Machine-learning estimates for possibly hypothetical materials (not calculations):

formula  space group  system  functional  remark  result
NpTl₄O₅  I4, #79  -  ML-HSE06  -  estimated energy band gap 2.60 eV
Ag₂GaO₄B  P3̄, #147  -  ML-r2SCAN  -  hole effective mass 5.9 mₑ
melt-quenched amorphous Hf₅S₇₇Te₁₈  -  -  ML-r2SCAN+rVV10  a learned potential made the glass  Young's modulus 13.9 GPa
Au₆NaO₈  Fm3̄m, #225  (111) face  ML-r2SCAN  -  r²SCAN adsorption energy of O 2.80 eV
cubic GaN(110)/pyrochlore La₂Zr₂O₇(110) heterostructure  -  -  ML-r2SCAN+rVV10 with HSE06 band edges  -  VBM of GaN relative to La₂Zr₂O₇ 1.24 eV
a-La₀.₉Sc₀.₁O₁.₅ on a GaN substrate  -  -  ML-r2SCAN with hybrid band edges  a learned potential made the glass; this method failed a lab check  conduction-edge offset (La₀.₉Sc₀.₁O₁.₅ relative to GaN) 1.72 eV
a-SiO₂/a-HfO₂ (Rb oxide layer)  -  -  ML-r2SCAN  a learned potential made the glass; this method failed a lab check; the HfO2 is largely crystalline  gate threshold voltage shift -2.192 V
Ru(0001)/CeO₂(111) (fluorite type) interface  -  -  ML-r2SCAN+rVV10  this method failed a lab check  W_sep 2.01 J m-2
melt-quenched amorphous As₂₃S₂₆Se₅₁  -  -  ML-r2SCAN+rVV10  a learned potential made the glass  mass density (ρ) 3.78 g cm⁻³
Nb2SiTe  Pmm2  -  ML-r2SCAN  -  K_0 127 GPa
AuW₂Ti₂C₃  P6₃/mmc, #194  -  ML-PBEsol  -  K_0 270 GPa
trigonal Ti₃O(101̄0) contact on rock-salt NaH(100)  -  -  ML-r2SCAN+rVV10 with HSE06 band edges  this method failed a lab check  electron Schottky barrier 0.96 eV
PtGe/diamond(100)  -  -  ML-r2SCAN with HSE06 band edges  this method failed a lab check  electron Schottky barrier 4.65 eV
MoMnNi14  P4/mmm  (201) surface  ML-r2SCAN  -  WF 4.88 eV
Cu₂TlO₂  I4₁/amd, #141  substitutional Pb impurity at the Tl site, in the growth that favours it most  ML-r2SCAN with HSE06 band edges  further charges may be stable  E_form (E_F at midgap) 0.66 eV
HfCuKTe₃  P2₁/m, #11  -  ML-r2SCAN+rVV10  -  effective mass of electrons 0.54 mₑ